Estimated by a model fitted to DFT

- WSe2, Pd_int in charge state +1, bulk 2H: ML-r2SCAN energy barrier for diffusion (excluding formation) 0.79 eV